# Learned estimates of DFT results for real and hypothetical materials (not simulated directly)

## CuRh2Y5 (I4/mcm, tetragonal)
ML-r2SCAN results
magnetization M: 0.012 μB per atom

## Zr2O(AsO4)2 (Cmce)
ML-r2SCAN results
c-axis hole mass mh,c: 7.8 m₀

## LiFrS4 (P2_12_12_1, orthorhombic)
ML-r2SCAN+rVV10 and r2SCAN results
largest longitudinal piezoelectric stress constant: 0.04 C m⁻²

## Rh7Ga2Ti4Ba (Pmn2_1, orthorhombic)
ML-r2SCAN results
transverse elastic wave velocity vt: 2.45 km/s

## C2H4LiO5P (P21/c)
ML-r2SCAN+rVV10 shifted to the HSE06 gap results
birefringence Δn at long wavelengths: 0.085

## Ga2Cl3 (P2_1/c, monoclinic)
ML-r2SCAN+rVV10 results
transverse elastic wave velocity vt: 1.55 km/s

## Zr2Sc9Y (P4/mmm, tetragonal)
ML-r2SCAN results
width of the hyperbolic region: 0.000 eV

## Li8As2Se (Immm, orthorhombic)
ML-r2SCAN with spin–orbit coupling results
spin splitting of the valence band: 0.00 meV

## Bi3Ga2Sn (P4/mmm)
ML-r2SCAN results
absorptance averaged over the solar spectrum in the opaque limit: 17.8 %

## NiNbBrSe (Pmna, orthorhombic)
ML-r2SCAN+rVV10 results
best-axis ρλ: 82 ×10⁻¹⁶ Ω m²

## WTi2I5Br3 (P4_1, tetragonal)
ML-r2SCAN+U+rVV10 results
volume: 34.0 Å³/atom

## PdOF2 (P6/mmm, hexagonal)
ML-r2SCAN results
elastic modulus (E): 59 GPa